Estimated by a model fitted to DFT

TiSi2(010) [Fddd]/RbHoSe2(0001); surrogate r²SCAN+rVV10 (remark: this method failed a lab check: work of separation); work of separation W_sep 0.33 J/m^2
Cu3Sn(001)/ZnCN2(110); surrogate r²SCAN+rVV10 (remark: this method failed a lab check: work of separation); work of separation W_sep 0.56 J/m^2
Pa-3 PtAs2(100) on Pnma ThS2(100); surrogate r²SCAN+rVV10; work of separation W_sep 0.85 J/m^2
Nb3Si2(110)/MoB2(01-12); surrogate r²SCAN+rVV10; work of separation W_sep 4.1 J/m^2
HfIr3(100)/ScAuSn(100); surrogate r²SCAN+rVV10 (remark: this method failed a lab check: work of separation); work of separation W_sep 4.16 J/m^2
V3Sn(111)/TiTe2(0001); surrogate r²SCAN+rVV10; work of separation W_sep 1.69 J/m^2
ThGe(100)/PdP2O6(010); surrogate r²SCAN+rVV10 (remark: this method failed a lab check: work of separation); work of separation W_sep 1.4 J/m^2
Mn2Au(110)/Zn2PN3(100); surrogate r²SCAN+rVV10 (remark: this method failed a lab check: work of separation); work of separation W_sep 1.55 J/m^2
BaNbO3(100)/AlNbO4(20-1); surrogate r²SCAN+rVV10 (remark: this method failed a lab check: work of separation); work of separation W_sep 0.84 J/m^2
Ti5Al2C3(0001)/BiAlO3(11-20); surrogate r²SCAN+rVV10 (remark: this method failed a lab check: work of separation); work of separation W_sep 4.35 J/m^2
film of Ce(001) on Sr-ended SrHfO3(010); surrogate r²SCAN+rVV10 (remark: this method failed a lab check: a work of adhesion's change between two substrates); work of separation W_sep 1.28 J/m^2
VIr3(110)/LaTaO4(100); surrogate r²SCAN+rVV10 (remark: this method failed a lab check: work of separation); work of separation W_sep 2.04 J/m^2
In(101)/BaHI(001); surrogate r²SCAN+rVV10 (remark: this method failed a lab check: work of separation); work of separation W_sep 0.25 J/m^2
Pt2Si(101)/TiC(100); surrogate r²SCAN+rVV10; work of separation W_sep 2.14 J/m^2
SrAs(10-10)/ZnCN2(110); surrogate r²SCAN+rVV10; work of separation W_sep 0.95 J/m^2
Sr2NI(0001)/CaCrO4(100); surrogate r²SCAN+rVV10; work of separation W_sep 0.21 J/m^2